Crystal  Space group  Theory  CBM effective mass [m_0]
Na2MnWO6  R3, #146  ML-r2SCAN+U  1.23